crystal  symmetry  method  absorption cross section per unit volume of a small sphere in water from 700 to 1350 nm [μm²/μm³]
Sc$_4$CoPdFe$_2$  R$\bar{3}$m, #166  ML-r2SCAN  6.8